Surrogate-model predictions

crystal & system & method & energy gain upon C_La(-1) + C_i(0) → C_La–C_i(-1) [eV] \\
\hline
rhombohedral LaAlO3 & nearest-neighbour pair of the C-on-La substitution and one C atom in an interstitial position & ML-estimated HSE06 & 4.08 \\